Surrogate-model predictions for real and hypothetical materials (not first-principles results)

bilayer SiP2S6
functional: ML-r²SCAN+rVV10
remark: this method failed a lab check
energy per unit area required to separate the layers: 0.259 J m-2

stack of two LaOI monolayers
functional: ML-r²SCAN+rVV10
remark: this method failed a lab check
energy per unit area required to separate the layers: 0.257 J m-2

stack of two RbCSeO3F3 monolayers
functional: ML-r²SCAN+rVV10
remark: this method failed a lab check
energy per unit area required to separate the layers: 0.165 J m-2

stack of two AgGa2S2O6F6 monolayers
functional: ML-r²SCAN+rVV10
remark: this method failed a lab check
energy per unit area required to separate the layers: 0.269 J m-2

stack of two Nb2Te monolayers
functional: ML-r²SCAN+rVV10
remark: this method failed a lab check
energy per unit area required to separate the layers: 0.520 J m-2

stack of two AgS2 monolayers
functional: ML-r²SCAN+rVV10
remark: this method failed a lab check
energy per unit area required to separate the layers: 0.388 J m-2

stack of two Na2Pt(OH)6 monolayers
functional: ML-r²SCAN+rVV10
remark: this method failed a lab check
energy per unit area required to separate the layers: 0.620 J m-2

stack of two AuS monolayers
functional: ML-r²SCAN+rVV10
remark: this method failed a lab check
energy per unit area required to separate the layers: 0.377 J m-2

stack of two CuC2AsH2Br monolayers
functional: ML-r²SCAN+rVV10
remark: this method failed a lab check
energy per unit area required to separate the layers: 0.252 J m-2

bilayer CoTeS3
functional: ML-r²SCAN+rVV10
remark: this method failed a lab check
energy per unit area required to separate the layers: 0.452 J m-2

stack of two YGaBr monolayers
functional: ML-r²SCAN+rVV10
remark: this method failed a lab check
energy per unit area required to separate the layers: 0.238 J m-2

bilayer SiCl (space group 194)
functional: ML-r²SCAN+rVV10
remark: this method failed a lab check
energy per unit area required to separate the layers: 0.169 J m-2